Approximate values: calculated results with some random noise added.

Modelling B_Ge at the a-Ti0.50(Si,Ge)0.50/Si0.5Ge0.5 contact (plane 4, site 6, 2 Ge + 2 Si neighbours, wide sample 6) with approximate r2SCAN (VASP, relaxed), one finds that the impurity segregation energy from the bulk is about -0.20 eV.
Entry for a-Ti0.33Si0.67/Si interface model 2 with Al_Si in plane 2 (site 1, 4 Si in the first shell): approximate r2SCAN (VASP, relaxed) impurity segregation energy from the bulk = -0.3 eV.
[approximate r2SCAN (VASP, relaxed, k points: 4)] The impurity segregation energy from the bulk for substitutional Se on Ge site 3 of plane 5, with 1 Ge and 3 Si nearest neighbors, in sample 4 of an amorphous Ti0.50(Si,Ge)0.50 contact to Si0.5Ge0.5 is about -0.7 eV.
Approximate r2SCAN (VASP, relaxed, spin orbit: False) | a-Ti0.50Si0.50/Si interface model 10 with In_Si in plane 2 (site 4, 4 Si in the first shell) | impurity segregation energy from the bulk | -1.0 eV
At the approximate HSE06 + spin-orbit coupling level, the impurity segregation energy from the bulk for the S-doped a-Ti0.50(Si,Ge)0.50 contact on Si0.5Ge0.5 (wide sample 2, dopant on Ge site 7 in layer 1, coordination 3 Ti + 1 Ge + 2 Si) is about -2.16 eV.
Property: impurity segregation energy from the bulk; system: a substitutional tin dopant at the a-Ti0.50(Si,Ge)0.50-on-Si0.5Ge0.5 contact (wide sample 10, atomic layer 3, Si site 1, neighbouring atoms: 1 Ge and 3 Si); approximate r2SCAN (VASP, relaxed) value: -0.1 eV.
Result for the Sb-for-Si substitution in layer 2 of a-Ti0.50Si0.50/Si interface sample 9 (site 4, NN: 2 Ti + 4 Si), approximate r2SCAN (VASP, relaxed, spin orbit: False) level, impurity segregation energy from the bulk: -0.7 eV.
Approximate r2SCAN (VASP, relaxed, k points: 4) puts the impurity segregation energy from the bulk for a-Ti0.33Si0.67/Si interface model 2 with P_Si in plane 3 (site 1, 4 Si in the first shell) at about -0.75 eV.
With exchange and correlation described by approximate r2SCAN (Ansatz, on VASP's structure, spin orbit: False), the impurity segregation energy from the bulk for a-Pt0.50Si0.50/Si interface model 2 with P_Si in plane 2 (site 4, 4 Si in the first shell) is -0.71 eV.
Our approximate HSE06 + spin-orbit coupling estimate of the impurity segregation energy from the bulk for Al for Ge in plane 1 (site 2, with 3 Ti, 2 Ge and 1 Si as neighbours) at a contact of amorphous Ti0.50(Si,Ge)0.50 on Si0.5Ge0.5, sample 10 is about -0.41 eV.
Entry for the As-for-Si substitution in layer 1 of a-Co0.50Si0.50/Si interface sample 2 (site 1, NN: 1 Co + 3 Si): approximate r2SCAN (VASP, relaxed, force limit: 0.01) impurity segregation energy from the bulk = about -1.1 eV.
Based on approximate r2SCAN (Ansatz, on VASP's structure), the impurity segregation energy from the bulk for Sb for Si in plane 4 (site 1, with 4 Si as neighbours) at a contact of amorphous Mo0.33Si0.67 on Si, sample 2 is estimated at -0.37 eV.
The approximate r2SCAN (VASP, relaxed, cutoff ev: 450, datasets: semicore) number for the impurity segregation energy from the bulk of P substituting for Si on the film side of the interface between Si and amorphous Ti0.33Si0.67 (sample 1, site 12, coordinated by 4 Ti and 4 Si) is -0.59 eV.
